BaAu4Zn6 (30-31) (P-6m2); ML-r2SCAN; surface formation energy 0.8 J/m2
monoclinic CuSi2P3 (#9), Tb at the Cu position, in the growth limit that most favours this defect; ML-r2SCAN with HSE06 band edges (remark: further charges may be stable); ΔHf (EF = E_VBM + Eg/2) 3.5 eV
Na2SrIn7 (0 1 0) (Pmn21); ML-r2SCAN; work function Φ 3.3 eV
Sr3Rh2Al4 (C2/m); ML-r2SCAN; Drude plasma energy ħΩ_p 3.2 eV